Machine-learning estimates:

- In$_{0.0625}$Al$_{0.9375}$As$_{0.25}$Sb$_{0.75}$/Al$_{0.3125}$Ga$_{0.6875}$As$_{0.6875}$Sb$_{0.3125}$ heterojunction grown on GaSb(001): ML-HSE06 with spin–orbit coupling (remark: this method failed a lab check) hole barrier from the first layer into the second -0.24 eV